Estimated by a model fitted to DFT

According to estimated HSE06, a single Sn atom replacing Al paired with substitutional La on the Al site at nearest-neighbour distance in α-Al2O3 in R-3c (remark: shallow levels aren't counted) has a charge transition level (+3/+2) below the conduction band minimum of 8.08 eV.
According to surrogate HSE, a defect pair of vanadium incorporated on the silicon sublattice and selenium incorporated on the carbon sublattice in 4H-silicon carbide in P6₃mc, No. 186 has a binding energy for Se_C²⁺ + vanadium_Si⁻ ⇌ (Se_C-vanadium_Si)⁺ (positive means attraction) of 1.93 eV.
According to ML-estimated HSE06, the Al_Hf-Fe_Hf complex in polar orthorhombic HfO2 (remark: shallow levels aren't counted) has a ε(+2/+1) − E_V of 0.36 eV.